Estimated by a model fitted to DFT

{"compound": "A-lanthana", "system": "F-Ga pair (F_{O}–Ga_{La})", "method": "ML-HSE06 hybrid DFT", "remark": "shallow levels aren't counted", "transition level ε(1+/1-) measured from the VBM [eV]": 4.2}
{"compound": "anatase (titanium dioxide)", "system": "Re-Cu pair (Re_{Ti}–Cu_{i})", "method": "estimated HSE06 hybrid DFT", "remark": "shallow levels aren't counted", "transition level ε(4+/3+) measured from the VBM [eV]": 2.59}
{"compound": "monoclinic hafnia", "space_group": "P21/c", "system": "C-I pair (C_{O}–I_{O})", "method": "estimated HSE06 hybrid DFT", "remark": "shallow levels aren't counted", "transition level ε(5+/3+) measured from the VBM [eV]": 2.39}
{"compound": "wurtzite aluminum nitride", "space_group": "P63mc", "system": "Al-Lu pair (Al_{N}–Lu_{Al})", "method": "surrogate HSE06 hybrid DFT", "remark": "shallow levels aren't counted", "transition level ε(3+/2+) measured from the VBM [eV]": 1.98}
{"compound": "HfZrO4 (HZO)", "space_group": "Pc", "system": "P-Sc pair (P_{O}–Sc_{Hf}), an ordered alloy", "method": "ML-HSE06 hybrid DFT", "remark": "shallow levels aren't counted", "transition level ε(0/2-) measured from the VBM [eV]": 2.94}
{"compound": "C", "space_group": "Fd-3m", "system": "Ag on C's site next to Si on C's site", "method": "ML-estimated HSE06 hybrid DFT", "remark": "shallow levels aren't counted", "transition level ε(2-/3-) measured from the VBM [eV]": 5.22}
{"compound": "beta-silicon nitride", "system": "Al-Se pair (Al_{Si}–Se_{N})", "method": "estimated HSE06 hybrid DFT", "remark": "shallow levels aren't counted", "transition level ε(0/2-) measured from the VBM [eV]": 5.24}
{"compound": "theta-aluminum oxide", "system": "Ba-Si pair (Ba_{Al}–Si_{Al})", "method": "ML-estimated HSE06 hybrid DFT", "remark": "shallow levels aren't counted", "transition level ε(2+/1+) measured from the VBM [eV]": 0.66}
{"compound": "HfSiO4 (hafnium silicate)", "space_group": "I41/amd", "system": "Mo-Zn pair (Mo_{Si}–Zn_{Hf})", "method": "ML-predicted HSE06 hybrid DFT", "remark": "shallow levels aren't counted", "transition level ε(1+/0) measured from the VBM [eV]": 0.52}
{"compound": "monoclinic ZrO2", "space_group": "P21/c", "system": "W on Zr's site next to Y on Zr's site", "method": "estimated HSE06 hybrid DFT", "remark": "shallow levels aren't counted", "transition level ε(0/1-) measured from the VBM [eV]": 3.74}
{"compound": "alpha-quartz germania", "system": "Y-Li pair (Y_{Ge}–Li_{i})", "method": "ML-HSE06 hybrid DFT", "remark": "shallow levels aren't counted", "transition level ε(2+/1+) measured from the VBM [eV]": 0.66}
{"compound": "ZB gallium arsenide", "system": "Na-Zn pair (Na_{Ga}–Zn_{Ga})", "method": "ML-HSE06 hybrid DFT", "remark": "shallow levels aren't counted", "transition level ε(2-/3-) measured from the VBM [eV]": 0.75}